Properties predicted by machine learning for known or invented materials (not first-principles results).

Rb2KBiF6 in Fm-3m; ML-r²SCAN; m_e* 1.6 m₀
TlAg4BiRhF11 in P-4, #81; ML-r²SCAN; m_e* 2.1 m₀